Approximate values from a learned model for materials that may not exist (not calculations):

| compound | symmetry | theory | reflectance (550 nm) [%] |
|---|---|---|---|
| In5As4P | I4/m | ML-r2SCAN | 55 |